Calculated results with some random noise added

## sapphire (Al2O3), nearest-neighbor pair of magnesium replacing an aluminum atom and calcium on the aluminum site
approximate HSE06 results
remark: the host may rearrange around Ca_Al–Mg_Al(+2)
pair binding energy at total charge +2: 1.25 eV